These calculated values have been blurred a little, so none is exact.

Approximate r²SCAN puts the segregation energy per defect for a Σ3(111) grain boundary in Cu with O at interstitial site 2 at 0.1 eV.
At the approximate r²SCAN (VASP, on a learned potential's structure, coarse mesh) level, the segregation energy per defect for the Σ17(530) Cu GB with S_Cu at the tight site is about -1.6 eV.
As for a Σ5 twist (100) grain boundary in Cu with C in hole 1 and C in hole 2 and S for its roomy atom, the segregation energy per defect with approximate r²SCAN (Ansatz, relaxing) comes out at -0.43 eV.
In approximate HSE06 (Ansatz, on a learned potential's structure, coarse mesh), the segregation energy per defect associated with a Σ5(210) grain boundary in Cu with O in hole 2, in a 2-fold cell is -0.63 eV.
When the O-doped Cu Σ17(410) grain boundary (interstitial positions 1 and 2 both occupied) is treated with approximate r²SCAN (VASP, on a learned potential's structure, cutoff ev: 450, mesh ang: 32), the segregation energy per defect is about -2.01 eV.
Our approximate r²SCAN estimate of the segregation energy per defect for a (10-12) grain boundary in ruthenium modeled in a 2-fold cell with C occupying void 3 and B replacing the host atom at the spacious site is 0.06 eV.
Modelling a Σ3 (112) twin boundary in molybdenum with oxygen replacing the host atom at one spacious site per 2 boundary unit cells with approximate LDA (VASP, on a learned potential's structure, mesh ang: 40), one finds that the segregation energy per defect is about -0.32 eV.
The segregation energy per defect for a Σ3(112) grain boundary in Mo with S for its roomy atom, in a 2-fold cell, according to approximate r²SCAN (VASP, on a learned potential's structure, cutoff ev: 450, mesh ang: 32, semicore: True), is about -1.4 eV.
Here the segregation energy per defect for the Rh Σ13(320) GB with substitutional N at the small-volume site is given by approximate r²SCAN as about -0.3 eV.
